A fitted model's guesses for real and hypothetical materials (not simulated directly).

When the Tb-Rh-Cd compound Tb4RhCd (C2/m, monoclinic) is calculated with ML-DFT-r2SCAN, the lowest plasmon frequency is 12.1 eV. We ran ML-DFT-r2SCAN on KBiAs2S7 (P21/c, monoclinic) and found that its E_g (r2SCAN, no SOC) is 2.22 eV. When HfO(SO4) (Pnma, orthorhombic) is calculated with ML-r²SCAN shifted to the HSE06 gap, the n (E ∥ c, λ = 589 nm) is 1.70. We ran ML-r²SCAN+SOC on SbOBr (P21/c, monoclinic) and found that its spin-splitting parameter α of the conduction band is 0.0000 eV Å. We ran ML-DFT-r2SCAN on the Ca-Mg-Be compound Ca6Mg5Be (Immm, orthorhombic) and found that its Poisson's ratio ν is 0.254. We ran ML-DFT-r2SCAN on Y3IrPtIn3Ge (P-6, hexagonal) and found that its optical reflectivity R at 450 nm is 48.0 %. We ran ML-DFT-r2SCAN on Hf3AlC2 (P63/mmc) and found that its elastic modulus c11 is 370 GPa. We ran ML-DFT-r2SCAN on the lanthanum osmium ruthenium silicide La2Os3RuSi4 (P-4m2, tetragonal) and found that its elastic modulus c33 is 178 GPa. When Sr5Zn3Ga5Ir5Au2 (P21/m, monoclinic) is calculated with ML-DFT-r2SCAN, the lowest plasmon frequency is 12.1 eV. We ran ML-r²SCAN+rVV10 with HSE06 band edges on tetragonal TaAs(001) deposited on cubic Y2Ti2O7(110) (remark: this method failed a lab check) and found that its Schottky barrier height for holes is 3.90 eV. When the Ba-Cd compound Ba6Cd5 (I4/mmm, tetragonal) is calculated with ML-DFT-r2SCAN, the density is 5.05 g/cm3. We ran ML-DFT-r2SCAN on the scandium cobalt gold carbide Sc2CoAuC (P4/mmm, tetragonal) and found that its interband part of Im ε(ω) at a photon energy of 3 eV is 10.3.